Predictions of a model fitted to DFT for materials that may not exist (not calculations):

Pm-3m LuMg(110) on I4/mcm Ni2B(101) was studied in ML-r2SCAN+rVV10 (remark: this method failed a lab check), where its work of separation equals 3.95 J/m².

Within ML-r2SCAN+rVV10, a film of LiBr (100) [Fm-3m] on W (100) [Pm-3n] (remark: this method failed a lab check) is found to have a work of separation of 0.98 J/m².

a film of Er (0001) [P63/mmc] on TiN (100) [Fm-3m], coincidence cell 2 was studied in ML-r2SCAN+rVV10 (remark: this method failed a lab check), where its work of separation equals 2.48 J/m².

a film of BaMg2As2 (0001) [P-3m1] on BaMg2P2 (0001) [P-3m1] was studied in ML-r2SCAN+rVV10 (remark: this method failed a lab check), where its work of separation equals 1.17 J/m².

Within ML-r2SCAN+rVV10, a film of Ca2SiO4 (100) [Pnma] on BaTiO3 (210) [P4mm], coincidence cell 2 (remark: this method failed a lab check) is found to have a work of separation of 1.64 J/m².

Within ML-r2SCAN+rVV10, a film of Tl (0001) [P63/mmc] on BaTe (100) [Fm-3m] (remark: this method failed a lab check) is found to have a work of separation of 0.48 J/m².

a film of Si3N4 (0001) [P63/m] on Cr2O3 (01-12) [R-3c] was studied in ML-r2SCAN+rVV10 (remark: this method failed a lab check), where its work of separation equals 3.09 J/m².

a film of MoS2 (0001) [P63/mmc] on BeS (100) [F-43m] was studied in ML-r2SCAN+rVV10 (remark: this method failed a lab check), where its work of separation equals 0.36 J/m².

Within ML-r2SCAN+rVV10, a film of TaS2 (0001) [P63/mmc] on ZrAl3 (001) [I4/mmm], coincidence cell 2 (remark: this method failed a lab check) is found to have a work of separation of 2.00 J/m².

a film of Zn3P2 (100) [P42/nmc] on CdP2 (100) [Pna21], coincidence cell 2 was studied in ML-r2SCAN+rVV10 (remark: this method failed a lab check), where its work of separation equals 0.90 J/m².

a film of WSi2 (001) [I4/mmm] on TiGe2 (111) [Fddd] was studied in ML-r2SCAN+rVV10 (remark: this method failed a lab check), where its work of separation equals 2.35 J/m².

Within ML-r2SCAN+rVV10, Pm-3m NdCd(111) on P-1 Fe3Al2Si3(001) (remark: this method failed a lab check) is found to have a work of separation of 3.10 J/m².